Properties predicted by machine learning for real and hypothetical materials:

ML-DFT-HSE06 run on amorphous Ge16Si17Sb11Se12S44 (at.%) (remark: a learned potential made the glass) finished: predicted electronic gap not counting tail states = 2.42 eV